Rough figures, taken from calculations and perturbed at random.

Note on the complex formed by substitutional tin on the silicon site and substitutional hafnium on the silicon site (Sn(Si)–Hf(Si)) in quartz (SiO₂) (P3₂21): pairing energy for Fermi energy at mid-gap (energy released on pairing) with approximate HSE06 is -0.13 eV.
Method: approximate r2SCAN; property: metastable (4+/3+) level relative to the valence band maximum; structure: the complex formed by substitutional carbon on the oxygen site and substitutional aluminum on the zirconium site (C(O)–Al(Zr)) in monoclinic ZrO₂; value: 0.5 eV.
System: Pb in place of Si at the interface of GaP on Si(001) (0.84×10¹⁴ per cm²); functional: approximate r2SCAN; shift in band alignment of GaP with respect to silicon: 0.05 eV.
Next is vacancy-mediated indium diffusion on the carbon sublattice in diamond-cubic C (charge state +1) (remark: At the highest saddle the closed shell isn't the lowest electronic state), where approximate r2SCAN puts the barrier to long-range migration in three dimensions at about 10.94 eV.
Checked the approximate r²SCAN (VASP, relaxed, force limit: 0.01) energy of segregation from the bulk for substitutional P on Si site 2 (3 Ge and 1 Si neighbors) in layer 2 of the a-Ti₀.₅₀(Si,Ge)0.50/Si₀.₅Ge₀.₅ interface (sample 11) and got about -0.19 eV.
The approximate HSE06 functional places the bulk-to-interface segregation energy ΔE_seg (In₀.₅Ga₀.₅As bulk reference) for carbon occupying the arsenic site at the boundary between the In₀.₅Al₀.₅As layer and the underlying In₀.₅Ga₀.₅As(001) (areal density 1.44 × 10¹⁴ cm⁻²) at about -0.30 eV.
In the case of Cu on amorphous HfO2 (remark: a learned potential made the glass), the work of adhesion W_ad for rigid separation from approximate r2SCAN is about 1.2 J/m2.
Result for the complex formed by a nitrogen monovacancy and substitutional silicon on the aluminum site (V(N)–Si(Al)) in AlN, approximate r2SCAN level, metastable (2−/3−) level relative to the valence band maximum: 4.53 eV.
The ΔΦ_Bn obtained with approximate r²SCAN (VASP, relaxed) for carbon replacing silicon at site 2, surrounded by 2 Ti, 1 Ge and 2 Si, in an amorphous Ti₀.₃₃(Si,Ge)0.67 film contacting Si₀.₅Ge₀.₅ (sample 2) is about -0.13 eV.
Approximate r2SCAN puts the pairing energy for (Ge(Si)-V(C))′ from Ge(Si)× + V(C)′ (energy released on pairing) for the complex formed by a carbon monovacancy and substitutional germanium on the silicon site (V(C)–Ge(Si)) in 4H-SiC at about 1.1 eV.
The approximate r2SCAN data give the E(Ge site, 2nd Si₀.₅Ge₀.₅ atomic layer) − E(main interface site) for lead substituted for germanium or silicon at the interface of Si₀.₅Ge₀.₅ grown on Si(001) (areal density 1.69 × 10¹⁴ cm⁻²) (remark: the alloy is an ordered stand-in) as 0.0 eV.
